Q: What does ML-r²SCAN+U and HSE06 give for Ti3VO6 (#148)?
A: The optical anisotropy Δn is 0.18.